# Values estimated by a neural network for possibly hypothetical materials

ML-r2SCAN+rVV10 gives Au2GaSe4Sn [I-4, #82] a states at Fermi level with spin-orbit coupling of 0.399 per eV per atom.
ML-DFT-r2SCAN predicts that Ga5Mg4Sb5 [P312, #149] (remark: probably metallic, and in good metals electrons carry most of the heat) has a minimum lattice thermal conductivity of 0.516 W/(m K).
ML-DFT-r2SCAN predicts that Ir2Mg9PuY3 [C2/m, #12] has a states at the Fermi level of 0.606 per eV per atom.
ML-r2SCAN+U gives Ni2O8P2Sr(11-26) surface [R-3, #148] (from the bulk band edges) an electron affinity of 3.22 eV.
ML-DFT-r2SCAN predicts that AlGaNb [P4/nmm, #129] has a net moment of 0.000 μB per atom.
ML-r2SCAN+rVV10 predicts that a-La–Hf–O–N (23.6 at.% La, 14.5 at.% Hf, 57 at.% O and 5 at.% N) (remark: a learned potential made the glass) has a mean coordination of the cations of 6.37.
ML-DFT-r2SCAN predicts that Mg2InPd10 [P-3m1] has a vibrational free energy (600 K) of -175 meV/atom.
ML-DFT-r2SCAN gives CrO4P2 [Fd-3m, #227] a net moment of 0.001 μB per atom.
ML-r2SCAN+rVV10 predicts that As2K2MgYb [P-4m2, #115] has a distance to the next valence band of 0.002 eV.
ML-r2SCAN+rVV10 shifted to the HSE06 gap predicts that Be7Hg5SeTe11 [P-43m, #215] has a refractive index at long wavelengths of 2.92.
ML-DFT-r2SCAN predicts that CrMg6O21Sr2V4 [C2, #5] has a hydrostatic bulk modulus of 87 GPa.
ML-r2SCAN+rVV10 shifted to the HSE06 gap gives C16H18Cl4O4 [P-1, #2] an efficiency of an ideal solar cell 0.5 μm thick by direct absorption of 2.5 %.